# Machine-learning estimates (not calculations)

According to ML-r2SCAN, the (102) surface of KPF6 [P42/mcm] (from the bulk band edges) has a valence band maximum below the vacuum level of 9.56 eV.
According to ML-HSE06 + SOC, the junction between In0.4375Al0.125Ga0.4375P and MgSSe (62.5% Se) on Zn0.625Cd0.375Se(001) (remark: this method failed a lab check) has a conduction band lineup (MgS0.375Se0.625 measured from In0.4375Al0.125Ga0.4375P) of 0.33 eV.
At the ML-r2SCAN level, the neutral V_As defect in rhombohedral Y2AgSiAs [R3m] (arsenic-rich environment) shows a formation energy E_f of 3.71 eV.
At the ML-r2SCAN+rVV10 level, the rhombohedral Sr3Ta2O8 (01-15) surface [R-3] shows a valence band maximum below the vacuum level of 6.09 eV.
At the ML-r2SCAN level, Fe4Mg5Ge9 [Cmmm] shows a shear modulus μ of 41.6 GPa.
At the ML-PBEsol level, the tetragonal Hf2Al2N (112) surface [P4/mmm] shows a work function Φ of 3.96 eV.
At the ML-r2SCAN level, the tetragonal Sm2Cr2Pb2O9 (102) surface [I41/acd] shows a surface energy per unit area of 0.94 J/m2.
According to ML-HSE06, Ce2AlGaFe2O10 [Pbam] has a high-frequency relative permittivity of 5.03.
At the ML-r2SCAN+rVV10 level, a ScN(100)/Si3Ge(110) [diamond structure (100)] stack, fit 2 (remark: this method failed a lab check) shows an interface separation energy of 1.44 J/m2.
At the ML-HSE06 level, the orthorhombic LuScAl2O6 (111) surface [Ibca] (from the bulk band edges) shows a valence band maximum below the vacuum level of 7.67 eV.
At the ML-r2SCAN+rVV10 with HSE06 band edges level, a film of Cu2HgSiS4(110) on AlNbO4(001) shows a valence band lineup (Cu2HgSiS4 measured from AlNbO4) of 3.09 eV.
According to ML-HSE06 + SOC, the junction between SiGe (96.875% Ge) and InAlP (75% In) on In0.125Ga0.875As(001) (remark: this method failed a lab check) has a valence band lineup (Si0.03125Ge0.96875 measured from In0.75Al0.25P) of 1.07 eV.